Predictions of a model fitted to DFT for possibly hypothetical materials (not first-principles results):

Compound	Space group	Method	Remark	Result
SrPdIn6	P4/mmm, No. 123	ML-r²SCAN	-	plasma frequency 5.24 eV
a-Nb-W-Se-Sn (32 at.% W, 29 at.% Se and 5 at.% Sn, balance Nb)	-	ML-r2SCAN with HSE06's shift	a learned potential made the glass; this method failed a lab check	predicted Tauc gap 2.31 eV